Surrogate-model predictions

wurtzite GaN (space group P63mc), Cd on Ga's site next to interstitial Cr by estimated HSE06 => fixed-charge binding energy (q = 0) 0.92 eV
α-quartz SiO2, V_Si vacancy beside an Al_Si substitution by ML-HSE06 => energy released by the reaction Al_Si(-1) + v_Si(-1) → Al_Si–v_Si(-2) 0.69 eV